Estimated by a model fitted to DFT

RuAl(100) [Pm-3m]/Al(111) [Fm-3m] by ML-estimated r2SCAN+rVV10 -> ideal work of separation 6.03 J m⁻²
In(101) [I4/mmm]/LaBi(100) [Fm-3m] by ML-estimated r2SCAN+rVV10 -> ideal work of separation 0.89 J m⁻²
TmMg(100) [Pm-3m]/Yb(110) [Fm-3m] by ML-estimated r2SCAN+rVV10 -> ideal work of separation 1.87 J m⁻²
Al(111)–AlF<sub>3</sub>(10−10) (rhombohedral trifluoride structure) interface by ML-estimated r2SCAN+rVV10 (remark: this method failed a lab check: a work of adhesion's change between two substrates) -> ideal work of separation 0.29 J m⁻²
WSi<sub>2</sub>(110) [I4/mmm]/Cs<sub>2</sub>Se<sub>3</sub>(110) [Cmc2<sub>1</sub>] by ML-estimated r2SCAN+rVV10 (remark: this method failed a lab check: work of separation) -> ideal work of separation 1.1 J m⁻²
CoAl(110)–MoN-terminated MoN(11−20) (δ-MoN structure) interface by ML-estimated r2SCAN+rVV10 (remark: this method has passed no lab check, and failed one on pairs that react) -> ideal work of separation 3.28 J m⁻²
Co(111) [Fm-3m]/TiO(001) [C2/m] by ML-estimated r2SCAN+rVV10 -> ideal work of separation 2.97 J m⁻²
FePt(100) [P4/mmm]/Nb<sub>4</sub>N<sub>5</sub>(001) [I4/m] by ML-estimated r2SCAN+rVV10 -> ideal work of separation 2.82 J m⁻²
LaPt<sub>2</sub>(110) [Fd-3m]/BN(110) [F-43m] by ML-estimated r2SCAN+rVV10 (remark: this method failed a lab check: work of separation) -> ideal work of separation 1.59 J m⁻²
LaZn(110) [Pm-3m]/Fe(110) [Im-3m] by ML-estimated r2SCAN+rVV10 -> ideal work of separation 3.05 J m⁻²
Fm-3m Ir(100) on I4/mcm SrS2(112) by ML-estimated r2SCAN+rVV10 (remark: this method failed a lab check: work of separation) -> ideal work of separation 2.61 J m⁻²
P63/mmc BN(0001) on Fm-3m NaBr(100) by ML-estimated r2SCAN+rVV10 -> ideal work of separation 0.26 J m⁻²